Q: What does ML-r2SCAN give for a SrPt/a-SiO₂ gate stack (remark: a learned potential made the glass)?
A: The unrelaxed interfacial separation energy per unit area is 1.66 J/m².

Task: estimate the ML-r2SCAN result for PbSi on amorphous ZrO2 (remark: a learned potential made the glass).
Answer: unrelaxed interfacial separation energy per unit area 0.60 J/m²

Q: What does ML-r2SCAN give for a Mg₃La/a-HfO₂ gate stack (remark: a learned potential made the glass)?
A: The unrelaxed interfacial separation energy per unit area is 2.27 J/m².

Task: estimate the ML-r2SCAN result for a ScTa/a-HfSiO₄ gate stack (remark: a learned potential made the glass).
Answer: unrelaxed interfacial separation energy per unit area 3.14 J/m²

Q: What does ML-r2SCAN give for largely disordered Ni3Zr on amorphous ZrO2 (remark: a learned potential made the glass)?
A: The unrelaxed interfacial separation energy per unit area is 3.69 J/m².

Task: estimate the ML-r2SCAN result for a BaY/a-ZrO₂ gate stack (remark: a learned potential made the glass).
Answer: unrelaxed interfacial separation energy per unit area 3.31 J/m²

Task: estimate the ML-r2SCAN result for Ga3V on amorphous HfO2 (remark: a learned potential made the glass).
Answer: unrelaxed interfacial separation energy per unit area 0.89 J/m²

Task: estimate the ML-r2SCAN result for a largely disordered Pb₃Cu/a-ZrO₂ gate stack (remark: a learned potential made the glass).
Answer: unrelaxed interfacial separation energy per unit area 0.28 J/m²

Q: What does ML-r2SCAN give for Re3Zr on amorphous Al2O3 (remark: a learned potential made the glass)?
A: The unrelaxed interfacial separation energy per unit area is 2.88 J/m².

Task: estimate the ML-r2SCAN result for a crystalline Pt₃Nb/a-Al₂O₃ gate stack (remark: a learned potential made the glass).
Answer: unrelaxed interfacial separation energy per unit area 2.46 J/m²

Task: estimate the ML-r2SCAN result for a crystalline Sc₃Zr/a-HfO₂ gate stack (remark: a learned potential made the glass).
Answer: unrelaxed interfacial separation energy per unit area 4.42 J/m²

Q: What does ML-r2SCAN give for Pt3La on amorphous HfO2 (remark: a learned potential made the glass)?
A: The unrelaxed interfacial separation energy per unit area is 2.49 J/m².

Task: estimate the ML-r2SCAN result for a Hf₃In/a-ZrO₂ gate stack (remark: a learned potential made the glass).
Answer: unrelaxed interfacial separation energy per unit area 3.45 J/m²

Task: estimate the ML-r2SCAN result for a crystalline SbTc/a-Al₂O₃ gate stack, interfacial oxygen 2 nm⁻² (remark: a learned potential made the glass).
Answer: unrelaxed interfacial separation energy per unit area 1.07 J/m²

Task: estimate the ML-r2SCAN result for an Os₃Ru/a-ZrO₂ gate stack (remark: a learned potential made the glass).
Answer: unrelaxed interfacial separation energy per unit area 2.27 J/m²

Q: What does ML-r2SCAN give for a Ti₃Y/a-ZrO₂ gate stack, interfacial oxygen 4.5 nm⁻² (remark: a learned potential made the glass)?
A: The unrelaxed interfacial separation energy per unit area is 4.22 J/m².